Properties predicted by machine learning for materials that may not exist

amorphous Ge31Sb69; ML-r2SCAN+rVV10 (remark: a learned potential made the glass); density: 5.90 g/cm³
amorphous Ge7Te78Se15; ML-r2SCAN+rVV10 (remark: a learned potential made the glass); density: 5.46 g/cm³
amorphous 91MgO-9ZnO (mol%); ML-r2SCAN+rVV10 (remark: a learned potential made the glass); density: 3.16 g/cm³
amorphous In63Si26Zn7Al4 oxide; ML-r2SCAN+rVV10 (remark: a learned potential made the glass); density: 5.51 g/cm³
amorphous 54SiO2-33ZrO2-13MgO (mol%); ML-r2SCAN+rVV10 (remark: a learned potential made the glass); density: 3.42 g/cm³
amorphous 59SnO2-41ZrO2 (mol%); ML-r2SCAN+rVV10 (remark: a learned potential made the glass); density: 6.09 g/cm³
a-Al0.65Si0.19Sr0.16O1.065N0.3; ML-r2SCAN+rVV10 (remark: a learned potential made the glass); density: 3.27 g/cm³
amorphous 46.6TeO2-30.7HfO2-12.9Nb2O5-9.8Ta2O5 (mol%); ML-r2SCAN+rVV10 (remark: a learned potential made the glass); density: 6.33 g/cm³
a-Ga14In10Te76; ML-r2SCAN+rVV10 (remark: a learned potential made the glass); density: 5.60 g/cm³
a-Si23Se30S47; ML-r2SCAN+rVV10 (remark: a learned potential made the glass); density: 2.57 g/cm³
a-Al0.65Hf0.3La0.05O1.305N0.23; ML-r2SCAN+rVV10 (remark: a learned potential made the glass); density: 5.67 g/cm³
amorphous Nb53Si36C11 oxide; ML-r2SCAN+rVV10 (remark: a learned potential made the glass); density: 3.30 g/cm³
amorphous 89.5SnO2-10.5In2O3 (mol%); ML-r2SCAN+rVV10 (remark: a learned potential made the glass); density: 6.65 g/cm³
amorphous W65Ga28C7; ML-r²SCAN (remark: a learned potential made the glass); density: 15.16 g/cm³
amorphous Zn67W21Ga12 oxide; ML-r2SCAN+rVV10 (remark: a learned potential made the glass); density: 5.92 g/cm³
amorphous Fe73Co18Ti9 oxide; ML-r2SCAN+rVV10 (remark: a learned potential made the glass); density: 5.18 g/cm³